Within ML-r2SCAN+rVV10 with HSE06 band edges, YMg (100) on InSe (0001) (P63/mmc) (remark: this method failed a lab check) is found to have an n-type Schottky barrier height of 0.8 eV.